Task: estimate the ML-r2SCAN meta-GGA result for the (112) facet of Ta5Ni4 (I4/mmm).
Answer: work function 4.1 eV

Task: estimate the ML-HSE06 with spin–orbit coupling result for the In0.125Al0.5Ga0.375P/SiGe (Ge fraction 0.90625) heterojunction (substrate: GaSb(001)) (remark: this method failed a lab check).
Answer: conduction band offset Ec(Si0.09375Ge0.90625) − Ec(In0.125Al0.5Ga0.375P) -0.3 eV

Task: estimate the ML-r2SCAN meta-GGA result for Al5B4N9 (Pbcm) (at 300 K).
Answer: phonon thermal conductivity of the isotopically pure crystal 35 W m⁻¹ K⁻¹

Task: estimate the ML-r2SCAN meta-GGA result for amorphous Ni95Hf5 oxide (remark: a learned potential made the glass).
Answer: total dielectric constant (electronic + ionic) 13

Q: What does ML-r2SCAN+rVV10 give for NaC2S2O6Ge6 (P-1)?
A: The mh* is 5 m₀.

Q: What does ML-r2SCAN meta-GGA give for TlCoMnSe3 (P21/m)?
A: The estimated bandgap energy is 0.1 eV.

Q: What does ML-r2SCAN meta-GGA give for the (103) facet of LiSrMgGaS4 (I-4)?
A: The ionization energy is 5.7 eV.

Q: What does ML-r2SCAN+rVV10 give for the (011) facet of LiInH3 (P21/c)?
A: The ionization energy is 5.4 eV.

Q: What does ML-r2SCAN+rVV10 give for a-Ge18Hf82 (remark: a learned potential made the glass)?
A: The ΔEf is -0.2 eV atom⁻¹.

Q: What does ML-r2SCAN+rVV10 give for the cubic LaMg2(110)/TiSi2(010) [Fddd] interface (remark: this method failed a lab check)?
A: The work of separation W_sep is 2.4 J/m2.

Q: What does ML-HSE06 hybrid DFT give for Sb on S's site in Si2Se3S (Cm) (remark: further charges may be stable)?
A: The (0/-1) defect level above the top of the valence band is 2.0 eV.

Task: estimate the ML-r2SCAN+rVV10 result for neutral V_S in Cd3Se2S (Immm) (S-rich).
Answer: formation energy 2.4 eV